Estimated by a model fitted to DFT

ML-estimated HSE06 gives a complex of a Sn_Mo substitution and a Na_i interstitial in bulk 2H-MoS2 an energy lowering upon pairing, Sn_Mo(-2) + Na_i(+1) → Sn_Mo–Na_i(-1) of 0.93 eV.